rhombohedral SnSb2Te4(0001) with a cubic BeSe(111)A overlayer; ML-r2SCAN+rVV10 (remark: this method failed a lab check); ideal work of separation (W_sep): 0.4 J m⁻²